Neural-network predictions for real and hypothetical materials.

Calculations on N on Mg's site in MgS [Fm-3m] with ML-HSE (remark: further charges may be stable) yield an E(0/-) - E<sub>VBM</sub> of 1.91 eV.

With ML-r²SCAN, we obtain for the (010) surface of CuZnTa4O12 [Cmmm] an ionization potential of 7.10 eV.